Neural-network predictions for known or invented materials (not simulated directly)

Calculations on the YBr₂ bilayer with ML-r2SCAN+rVV10 (remark: this method failed a lab check) yield a separation work of 0.195 J/m^2. With ML-HSE, we obtain for a Li atom occupying a Mn lattice site (Li_Mn) in CuGaMn₂S₄ [C2/c, #15] (remark: further charges may be stable) an acceptor ionization energy (0/−) of 0.19 eV.